compound  space group  functional  photovoltaic efficiency limit of a 0.5 μm film from direct optical transitions [%]
Ra3Hf2ZrP6O24  C2/c  ML-r²SCAN shifted to the HSE06 gap  0.1
F18H17BrN2O2  P2_1  ML-r²SCAN+rVV10 shifted to the HSE06 gap  0.0